Predictions of a model fitted to DFT (not first-principles results)

When Sr3Ga3TaSi2O14 (space group P321) is calculated with ML-r2SCAN, the maximum longitudinal piezoelectric strain coefficient is 4.0 pC/N. When CaHfV2O8 (space group I-4m2, No. 119) is calculated with ML-r2SCAN, the maximum longitudinal piezoelectric strain coefficient is 0.5 pC/N. When YTaO4 (yttrium tantalate) (space group Pnc2, No. 30) is calculated with ML-r2SCAN+U and HSE06, the maximum longitudinal piezoelectric strain coefficient is 11.3 pC/N. We ran ML-r2SCAN+U and HSE06 on Ca3AlV6Zn2O18 (space group P1, No. 1) and found that its maximum longitudinal piezoelectric strain coefficient is 7.1 pC/N. We ran ML-r2SCAN on Tm3Si2O7Cl3 (space group P21, No. 4) and found that its maximum longitudinal piezoelectric strain coefficient is 4.1 pC/N. We ran ML-r2SCAN+rVV10 and r2SCAN on Sn2Te5 (space group P1) and found that its maximum longitudinal piezoelectric strain coefficient is 66.2 pC/N. We ran ML-r2SCAN and HSE06 on Sr4SnO7 (space group P21, No. 4) and found that its maximum longitudinal piezoelectric strain coefficient is 4.2 pC/N. When SnTiV2O6 (space group P1, No. 1) is calculated with ML-r2SCAN+U and HSE06, the maximum longitudinal piezoelectric strain coefficient is 9.5 pC/N. When Rb5Tb4Sn4O16F (space group I-4, No. 82) is calculated with ML-r2SCAN, the maximum longitudinal piezoelectric strain coefficient is 1.4 pC/N. When Se3H3MnNaO6 (space group P213, No. 198) is calculated with ML-r2SCAN+U+rVV10 and HSE06, the maximum longitudinal piezoelectric strain coefficient is 3.3 pC/N. We ran ML-r2SCAN+rVV10 and r2SCAN on BaSrAgBi (space group F-43m, No. 216) and found that its maximum longitudinal piezoelectric strain coefficient is 1.8 pC/N. When MnGaVO6 (space group P42nm, No. 102) is calculated with ML-r2SCAN+U and HSE06, the maximum longitudinal piezoelectric strain coefficient is 2.9 pC/N. We ran ML-r2SCAN+rVV10 and r2SCAN on Mg3CdTe4 (space group P-43m) and found that its maximum longitudinal piezoelectric strain coefficient is 4.0 pC/N. When SnTiO3 (space group Cc, No. 9) is calculated with ML-r2SCAN+U and HSE06, the maximum longitudinal piezoelectric strain coefficient is 62.3 pC/N. We ran ML-r2SCAN+rVV10 and r2SCAN on BeGaAlTeSe3 (space group P1, No. 1) and found that its maximum longitudinal piezoelectric strain coefficient is 1.9 pC/N. When Ra3Al3NbSi2O14 (space group P321, No. 150) is calculated with ML-r2SCAN, the maximum longitudinal piezoelectric strain coefficient is 5.9 pC/N. We ran ML-r2SCAN on Na2CN2 (disodium cyanamide) (space group P312, No. 149) and found that its maximum longitudinal piezoelectric strain coefficient is 4.4 pC/N. When NaMgSiO3(OH) (space group P21) is calculated with ML-r2SCAN, the maximum longitudinal piezoelectric strain coefficient is 2.2 pC/N. When Bi2Si4O11 (space group P1, No. 1) is calculated with ML-r2SCAN, the maximum longitudinal piezoelectric strain coefficient is 13.1 pC/N. When La3SbS6 (space group P21, No. 4) is calculated with ML-r2SCAN+rVV10 and r2SCAN, the maximum longitudinal piezoelectric strain coefficient is 14.4 pC/N. We ran ML-r2SCAN on Be2Si2As3P (space group C2) and found that its maximum longitudinal piezoelectric strain coefficient is 1.3 pC/N. When Lu2Sc3In3B8O24 (space group R32) is calculated with ML-r2SCAN+U and HSE06, the maximum longitudinal piezoelectric strain coefficient is 2.2 pC/N. We ran ML-r2SCAN+rVV10 and r2SCAN on Ca3HgTe4 (space group P-43m) and found that its maximum longitudinal piezoelectric strain coefficient is 19.3 pC/N. We ran ML-r2SCAN+rVV10 and r2SCAN on KYSiS4 (space group P21, No. 4) and found that its maximum longitudinal piezoelectric strain coefficient is 5.8 pC/N.